Estimated by a model fitted to DFT

| formula | space group | case | theory | migration barrier [eV] |
|---|---|---|---|---|
| silicon nitride | P6_3/m, #176 | carbon interstitial migration, β-phase, doubly negative | ML-r²SCAN | 1.05 |
| zirconium silicate | I4_1/amd, #141 | niobium interstitial migration, zircon-type, doubly positive | estimated r²SCAN | 0.58 |
| alumina | C2/m, #12 | copper interstitial migration, θ-phase, net charge 0 | estimated r²SCAN | 0.11 |
| calcium fluoride | Fm-3m, #225 | beryllium interstitial migration, fluorite-type, doubly positive | ML-r²SCAN | 1.37 |
| boron arsenide | F-43m, #216 | rhenium interstitial migration, zinc-blende, net charge 0 | ML-HSE06 | 1.63 |
| zirconia | P4_2/nmc, #137 | aluminum interstitial migration, tetragonal, singly positive | surrogate HSE06 | 1.8 |
| silicon carbide | F-43m, #216 | indium–vacancy pair moving on the silicon sublattice, 3C, singly positive | ML-estimated r²SCAN | 6.82 |
| indium oxide | Ia-3, #206 | boron interstitial migration, bixbyite, singly positive | ML-r²SCAN | 1.76 |